These notes report only estimates from a machine-learned model of what the named methods would give, not calculations or measurements. Some random noise has been added.

For reference, the surrogate r2SCAN dopant segregation energy (best interface site relative to the semiconductor interior, negative if the interface is preferred) for CuGa2 on Ge(111) with one Zn atom in place of a host Ge atom at the interface (remark: an idealized interface) is -0.3 eV.
Note that the surrogate r2SCAN minimum segregation energy (interface minus semiconductor interior, at the most favourable site) for the Sc interstitial at the buried interface of ZrGe2-covered Ge(110) (remark: an idealized interface) is -2.3 eV.
With the surrogate HSE06 functional, the pair dissociation energy (energy needed to split the neutral pair into isolated neutral defects) for a single Co interstitial next to the La_Ge substitutional defect in Ge works out to about 2.08 eV.
We report the surrogate r2SCAN dopant segregation energy (best interface site relative to the semiconductor interior, negative if the interface is preferred) for the ZrAg/Si(001) interface with interstitial Nb (remark: an idealized interface) as -2.50 eV.
Modelling substitutional S on the Si site sitting between the Mg film and the Si(110) surface (remark: an idealized interface) with surrogate r2SCAN, one finds that the interfacial dopant segregation energy is -2.73 eV.
The surrogate HSE06 functional places the neutral binding energy (referenced to the two isolated neutral defects, positive if pairing is favoured) for a complex of a single Ga atom replacing Te and a single Sc adatom at nearest-neighbour separation in monolayer MoTe2 at about 1.2 eV.
Property: full dissociation energy (cost of separating the cluster into a vacancy and individual dopants, all neutral); system: the dopant-decorated vacancy PBi3V in Ge; surrogate HSE06 value: 6.1 eV.
For the Re-on-Si substitution in the first coordination shell of the Cu interstitial in silicon, surrogate HSE06 gives the neutral-pair binding energy (positive when the pair is more stable than its separate neutral parts) as 1.9 eV.
With the surrogate HSE06 functional, the neutral-pair binding energy for the N interstitial next to substitutional Ti in Ge works out to 2.2 eV.
The table lists the surrogate r2SCAN work of separation for Ti-ended TiB2(0001) (aluminium diboride structure) coated with Al3Sc(111), with 13.6 Cl atoms per square nanometre at the boundary (remark: not checked against measurements) as about 0.5 J/m².
As for In(101)/ζ-Fe2N-type Mo2C(111) with 1.0e15 O atoms per square centimetre between film and substrate (remark: this method has passed no lab check, and failed one on pairs that react), the relaxed separation work with surrogate r2SCAN+rVV10 comes out at 1.6 J/m2.
